ML estimates for known or invented materials (not calculations).

Crystal	Space group	Theory	Remark	Result
amorphous Zn57Si28W15 oxide	-	ML-r2SCAN with HSE06's shift	a learned potential made the glass; this method failed a lab check	predicted Tauc gap 4.2 eV
RbSbSiO5	R-3	ML-r2SCAN+rVV10	-	predicted band gap 3.7 eV